# Predictions of a model fitted to DFT

We ran ML-r²SCAN on Pt₂As₃Si(210) [Cmc2₁] and found that its work function is 4.99 eV. We ran ML-r2SCAN+rVV10 on Sn5PdSe4 [I4/mmm] and found that its shear modulus is 26.2 GPa. We ran ML-r2SCAN with HSE06 band edges on a vacancy on the palladium sublattice (V(Pd)) in CuZnPdF₆ [P3̄1c] (in the growth that favours it most) (remark: further charges may be stable) and found that its formation energy with Fermi level in mid gap is 0.86 eV. When a single iridium impurity atom in titanium [P6₃/mmc] is calculated with ML-r²SCAN, the heat of solution from its element is -1.36 eV. When ordered Hf₀.₅Ti₀.₅Bi₂ [P6/mmm] is calculated with ML-r2SCAN+rVV10, the predicted band gap is 0.00 eV. We ran ML-r²SCAN on amorphous H61W26O7Pb6 at 1.916 g/cm³ (remark: a learned potential made the glass) and found that its static dielectric constant is 12.8. We ran ML-r2SCAN+rVV10 on Sn₇S₄(112) [Pnma] and found that its work function is 4.42 eV. When fluorine substituting for tellurium (F(Te)) in K₄AgBiTe [R3m] is calculated with ML-r2SCAN+rVV10 with HSE06 band edges (remark: further charges may be stable), the transition level above valence band (+1/0) is 0.98 eV. We ran ML-r²SCAN on NiAuF₆ [P1̄] and found that its electron effective mass is 4.1 electron masses. When Cd₀.₅₆₂₅Zn₀.₄₃₇₅Se/Al₀.₂₅Ga₀.₇₅As₀.₅₆₂₅Sb₀.₄₃₇₅ on a (110) In₀.₀₆₂₅Ga₀.₉₃₇₅As substrate is calculated with ML-HSE06 + spin-orbit coupling (remark: this method failed a lab check), the hole barrier from the first layer into the second is -1.21 eV. When Y₄PdGa [C2/c] is calculated with ML-r²SCAN, the bulk modulus is 57 GPa. When a neutral vacancy on the oxygen sublattice (V(O)) in Cu₂GaSbO₄ [P3̄m1] (O-rich) is calculated with ML-r²SCAN, the formation energy is 3.60 eV. When Cu migration by the vacancy mechanism in KCdCuPdSe4 [C2] (charge: 1, path: the easiest) is calculated with ML-r2SCAN on a learned potential's paths, the migration barrier is 0.89 eV. When Y₄TiSiN₄O₄(102) [P4̄2₁m] is calculated with ML-r²SCAN, the ionization energy is 4.23 eV. When YVMnGe₂ [I4̄m2] is calculated with ML-r²SCAN, the bulk modulus is 94 GPa. When non-crystalline (La₂O₃)₀.₇(Ta₂O₅)₀.₁₁₈(BaO)₀.₁₈₂ is calculated with ML-r2SCAN with HSE06's shift (remark: a learned potential made the glass; this method failed a lab check), the predicted Tauc gap is 4.93 eV.